Surrogate-model predictions

| Compound | Method | Remark | Work of separation (WoS) [J m⁻²] |
|---|---|---|---|
| Pm-3m TmTl(111) on Pm-3m YPd3(111) | ML-predicted r²SCAN+rVV10 | - | 2.6 |
| WC-type ZrTe(11-20)/rhombohedral SbI3(0001) | ML-predicted r²SCAN+rVV10 | this method failed a lab check: work of separation | 1.1 |
| hexagonal Co(0001)/trigonal Ag2F(10-10) | ML-predicted r²SCAN+rVV10 | - | 1.8 |
| Im-3m Ta(111) on Fm-3m CaS(100) | ML-predicted r²SCAN+rVV10 | this method failed a lab check: work of separation | 1.6 |
| orthorhombic Sr2PdO3(001)/orthorhombic La3TaO7(110) | ML-predicted r²SCAN+rVV10 | - | 1 |
| cubic LaH2(111)/β-Ta2N(0001) | ML-predicted r²SCAN+rVV10 | - | 2.5 |
| fcc Ag(111)/B2 TbMg(110) | ML-predicted r²SCAN+rVV10 | - | 2.1 |
| monoclinic CoGe(001)/orthorhombic CaH2(011) | ML-predicted r²SCAN+rVV10 | this method failed a lab check: work of separation | 2.3 |